Rough figures, taken from calculations and perturbed at random

[approximate HSE06] monoclinic HfO2, complex of substitutional Zr on the Hf site and Nb at a site normally held by Hf at nearest-neighbour separation: binding energy (positive if they attract) (Fermi level at mid-gap) = 0.01 eV